Estimated by a model fitted to DFT

crystal & theory & remark & ideal work of separation [J/m2] \\
\hline
R3̄m RbLuSe₂(101̄1) on top of R3̄m RbDyS₂(101̄1) & ML-estimated r2SCAN+rVV10 & - & 0.65 \\
I4/m Nb₂₁S₈(100) on top of Pm3̄m CuAu₃(110) & ML-estimated r2SCAN+rVV10 & - & 2.88 \\
Fm3̄m NbN(100) on top of Fm3̄m ThP(100) & ML-estimated r2SCAN+rVV10 & - & 1.32 \\
Pbcn FeAl₃Si₂(001) on top of Fddd SrN₆(001) & ML-estimated r2SCAN+rVV10 & this method failed a lab check: work of separation & 1.15 \\